# Estimates from a network trained on simulations for real and hypothetical materials

crystal  method  remark  result
Cu-doped Rh at 650 K  ML-r2SCAN  -  ΔG_seg (bulk → GB) -0.2 eV
P6/mmm YSi2(10-10) on Pnma BeAl2O4(101)  ML-r2SCAN+rVV10 with HSE06 band edges  this method failed a lab check  n-type Schottky barrier 3.8 eV